# Predictions of a model fitted to DFT for real and hypothetical materials

Compound; Symmetry; Method; G-modulus [GPa]
tetragonal IrBaAsF; P4/nmm, No. 129; ML-r2SCAN; 42.9
orthorhombic MgSr5Ba6; Immm, No. 71; ML-r2SCAN; 6.2
orthorhombic GaNb6Ti; Amm2, No. 38; ML-r2SCAN; 41.7
tetragonal TiHf4N4; I4/m, No. 87; ML-r2SCAN; 137
GeB3; P21/m; ML-r2SCAN; 127
Zr2Ga2In; Fdd2; ML-r2SCAN; 70
hexagonal AlGaNi2Mg4; P-6m2, No. 187; ML-r2SCAN; 48.8
SrZnOTe; R3m; ML-r2SCAN; 25.3
Nb9Te8; P1; ML-r2SCAN; 34.3
monoclinic Ga3Ba3Li; C2/m, No. 12; ML-r2SCAN+rVV10; 10.8
tetragonal PdMgTe2; P4/mmm, No. 123; ML-r2SCAN+rVV10; 26.4
LaAgTe; P4/nmm; ML-r2SCAN+rVV10; 22.2
monoclinic Mg6Ca15Sb4P2S12; C2/m, No. 12; ML-r2SCAN+rVV10; 36.8
Nb2Cr3B4; P21/c; ML-r2SCAN; 213
orthorhombic MoHf2FeN2; Pmma, No. 51; ML-r2SCAN; 140
monoclinic Ag13Mn3Ra2O15; C2/c, No. 15; ML-r2SCAN+U; 19.8